Machine-learning estimates, not calculations

Within ML-predicted r²SCAN+rVV10, a V(110) coating on TaN-terminated ε-Fe2N-structured Ta2N(10−11) (remark: this method has passed no lab check, and failed one on pairs that react) is found to have an ideal work of separation of 4.2 J m-2.
a Ti3SiC2(0001)/Co2FeAl(100) stack was studied in ML-predicted r²SCAN+rVV10, where its ideal work of separation equals 5.3 J m-2.
Within ML-predicted r²SCAN+rVV10, an YN(100)/Ge3N4(10-10) stack is found to have an ideal work of separation of 1.8 J m-2.
Within ML-predicted r²SCAN+rVV10, a Cr5B3(112)/TiS2(0001) stack (remark: this method failed a lab check: work of separation) is found to have an ideal work of separation of 2.2 J m-2.
a RuO2(110)/Ba2OTe(001) stack was studied in ML-predicted r²SCAN+rVV10 (remark: this method failed a lab check: work of separation), where its ideal work of separation equals 0.9 J m-2.
an IrP3(100)/KMgF3(100) stack was studied in ML-predicted r²SCAN+rVV10, where its ideal work of separation equals 0.3 J m-2.
P4/mbm V3B2(100) on Pm-3m YZn(110) was studied in ML-predicted r²SCAN+rVV10, where its ideal work of separation equals 3.4 J m-2.
Within ML-predicted r²SCAN+rVV10, a Nb5Si3(110)/AlF3(01-12) stack (remark: this method failed a lab check: work of separation) is found to have an ideal work of separation of 0.9 J m-2.
Within ML-predicted r²SCAN+rVV10, P4/mbm V3B2(100) on Pm-3m HoHg(100) is found to have an ideal work of separation of 3.6 J m-2.
Within ML-predicted r²SCAN+rVV10, a SrMg(110)/InGaP2(100) [zincblende (110)] stack (remark: this method failed a lab check: work of separation) is found to have an ideal work of separation of 2 J m-2.
Within ML-predicted r²SCAN+rVV10, a FeRh(110)/Ni2Ge(100) stack is found to have an ideal work of separation of 3.4 J m-2.
a Zr2Se(010)/YOF(0001) stack was studied in ML-predicted r²SCAN+rVV10 (remark: this method failed a lab check: work of separation), where its ideal work of separation equals 0.9 J m-2.
Within ML-predicted r²SCAN+rVV10, R-3m RbTbSe2(10-14) on R-3 ZnPdF6(0001) is found to have an ideal work of separation of 1.2 J m-2.
a WC(10-10)/TiAl3(112) stack was studied in ML-predicted r²SCAN+rVV10, where its ideal work of separation equals 3.9 J m-2.
Within ML-predicted r²SCAN+rVV10, a trigonal La2O3(0001)/TiO2(101) [I41/amd] stack is found to have an ideal work of separation of 1.5 J m-2.
Within ML-predicted r²SCAN+rVV10, Pt(111) on YSi(111) (CrB structure) (remark: this method has passed no lab check, and failed one on pairs that react) is found to have an ideal work of separation of 4 J m-2.
Within ML-predicted r²SCAN+rVV10, Fddd TiSi2(001) on Pm-3m SmRh(100) is found to have an ideal work of separation of 4.2 J m-2.
Within ML-predicted r²SCAN+rVV10, a Hf3AlN(021)/HfH2(101) stack is found to have an ideal work of separation of 3 J m-2.
an Y(0001) coating on Al-terminated 312 MAX-structured Ti3AlC2(0001) was studied in ML-predicted r²SCAN+rVV10 (remark: this method has passed no lab check, and failed one on pairs that react), where its ideal work of separation equals 3 J m-2.
a Cu3Au(100)/Co2Si(001) stack was studied in ML-predicted r²SCAN+rVV10, where its ideal work of separation equals 3.4 J m-2.
Within ML-predicted r²SCAN+rVV10, a Be(0001) coating on VSi-terminated A15-structured V3Si(001) (remark: this method has passed no lab check, and failed one on pairs that react) is found to have an ideal work of separation of 3.5 J m-2.
a LaRh(010)/Nb5B6(010) stack was studied in ML-predicted r²SCAN+rVV10, where its ideal work of separation equals 2.8 J m-2.
a ZrB2(11-20)/Hf2Ge(112) stack was studied in ML-predicted r²SCAN+rVV10, where its ideal work of separation equals 4.2 J m-2.
Within ML-predicted r²SCAN+rVV10, Pmmn CuTe(001) on F-43m YNiBi(100) (remark: this method failed a lab check: work of separation) is found to have an ideal work of separation of 0.9 J m-2.
a TiB(001)/RuO2(110) stack was studied in ML-predicted r²SCAN+rVV10, where its ideal work of separation equals 6.4 J m-2.
an Ag2F(10-10)/SrNb4O6(001) stack was studied in ML-predicted r²SCAN+rVV10, where its ideal work of separation equals 2.2 J m-2.
Within ML-predicted r²SCAN+rVV10, a CaTi2O4(001)/LaPb3(110) stack is found to have an ideal work of separation of 1.3 J m-2.
a Hf5Al3N(0001)/Ti3SiC2(0001) stack was studied in ML-predicted r²SCAN+rVV10, where its ideal work of separation equals 4 J m-2.
a Hf5Al3N(0001)/TlBiS2(0001) stack was studied in ML-predicted r²SCAN+rVV10 (remark: this method failed a lab check: work of separation), where its ideal work of separation equals 2 J m-2.
Within ML-predicted r²SCAN+rVV10, a MoSi2(101)/HfB2(10-11) stack is found to have an ideal work of separation of 4.7 J m-2.
a Co2MnGa(100)/TlF(001) stack was studied in ML-predicted r²SCAN+rVV10 (remark: this method failed a lab check: work of separation), where its ideal work of separation equals 1 J m-2.
Within ML-predicted r²SCAN+rVV10, a LiRhO2(0001)/hexagonal GaN(10-10) stack is found to have an ideal work of separation of 1.5 J m-2.